A machine-learned model estimated all of the following values to approximate the stated functional; they are not calculations or measurements. Some random noise has been added.

For reference, the surrogate DFT (r2SCAN) relaxed interfacial work of separation for the Ag(001)-on-RuB₂(110) interface carrying nitrogen at an areal density of 7.6 nm^-2 (remark: not checked against measurements) is 1.6 J m⁻².
Surrogate r2SCAN+rVV10 puts the relaxed work of adhesion for the Pt(001)-on-LiCl(001) interface carrying 6.8 carbon atoms per square nanometre (remark: this method failed a lab check: a work of adhesion's change between two substrates) at 0.30 J m⁻².
Surrogate r2SCAN+rVV10 relaxed separation energy per unit area for RuAl(110) on TaB(111) with 2.9 atoms of sulfur per square nanometre where the two meet (remark: this method has passed no lab check, and failed one on pairs that react): about 2.6 J m⁻².
For Au(001)/RuSi(110) with boron at a coverage of 2/3 ML between film and substrate (remark: this method has passed no lab check, and failed one on pairs that react), surrogate r2SCAN+rVV10 gives the relaxed work of adhesion as about 2.54 J m⁻².
Surrogate DFT (r2SCAN) | OsB₂(110) covered first with a sheet density of 3.0e14 carbon atoms per cm² and then with Tl(0001) (remark: not checked against measurements) | film-substrate work of separation (including relaxation, with the impurity remaining on the surface where it is more stable) | 1.2 J m⁻²
This section concerns Mg(0001) on baddeleyite-structured HfO₂(-111) with boron at a coverage of 1.10 ML where the two meet (remark: not checked against measurements), whose impurity-modified work of separation in surrogate DFT (r2SCAN) is 0.7 J m⁻².
[surrogate DFT (r2SCAN)] The work of separation (relaxed, with the impurity staying on whichever surface gives the lower energy) for an interface holding a sheet density of 1.2e15 chlorine atoms per cm² between Zn(0001) and LaScO₃(100) (remark: not checked against measurements) is 0.9 J m⁻².
With the surrogate DFT (r2SCAN) functional, the impurity-modified work of separation for the interface between Mo(110) and SrO-terminated SrTiO₃(001) containing 1.3e15 atoms/cm² of magnesium (remark: not checked against measurements) works out to about 0.7 J m⁻².
The predicted interfacial work of separation (both surfaces relaxed, impurity retained by the one that binds it more strongly) for an overlayer of Pt(001) on rutile-structured TiO₂(100) with manganese at a coverage of 1.10 ML at the buried interface (remark: not checked against measurements), using surrogate DFT (r2SCAN), is 2.0 J m⁻².
Method: surrogate r2SCAN+rVV10; property: film-substrate work of separation (including relaxation, with the impurity remaining on the surface where it is more stable); structure: LaPO₄(010) covered first with 12.8 atoms/nm² of manganese and then with Rh(111) (remark: this method failed a lab check: a work of adhesion's change between two substrates); value: 1.28 J m⁻².
For the interfacial work of separation (both surfaces relaxed, impurity retained by the one that binds it more strongly) for an interface holding fluorine at a dose of 1.2e15 cm^-2 between Ag(111) and Ni₂Si(210) (remark: not checked against measurements), the surrogate DFT (r2SCAN) value is 0.6 J m⁻².
Applied to an overlayer of In(101) on N-terminated tungsten carbide-structured TaN(0001) with nitrogen at 0.57 monolayer coverage at the buried interface (remark: not checked against measurements), surrogate DFT (r2SCAN) gives the relaxed interfacial work of separation as about 1.2 J m⁻².
We report the surrogate DFT (r2SCAN) relaxed film-substrate work of separation for Rh(001) on tetragonal zirconia-structured HfO₂(001) with oxygen at a coverage of 0.56 ML where the two meet (remark: not checked against measurements) as about 0.82 J m⁻².
For Cr(110) on Na₂O(111) with oxygen at a coverage of 0.56 ML trapped beneath the film (remark: this method failed a lab check: a work of adhesion's change between two substrates), surrogate r2SCAN+rVV10 gives the work of separation (relaxed, with the impurity staying on whichever surface gives the lower energy) as 0.66 J m⁻².
When the Cr(110)-on-Pb-terminated PbTiO₃(100) interface carrying 0.38 ML of nitrogen (remark: this method failed a lab check: a work of adhesion's change between two substrates) is treated with surrogate r2SCAN+rVV10, the work of separation (relaxed separated slabs minus the joined interface, per unit area, with the impurity on its preferred side) is 0.92 J m⁻².
Q: What is the surrogate r2SCAN+rVV10 film-substrate work of separation (including relaxation, with the impurity remaining on the surface where it is more stable) for the interface between Ag(111) and Zr-terminated CaZrO₃(010) containing 4.2 atoms of manganese per square nanometre (remark: this method failed a lab check: a work of adhesion's change between two substrates)? A: about 1.5 J m⁻².
The work of adhesion (energy per area to part the interface into relaxed surfaces, leaving the impurity where the energy is lower) obtained with surrogate DFT (r2SCAN) for TiAl(101) on ZrO2-terminated BaZrO₃(001) with hydrogen at an areal density of 9.7 nm^-2 trapped beneath the film (remark: not checked against measurements) is 0.68 J m⁻².
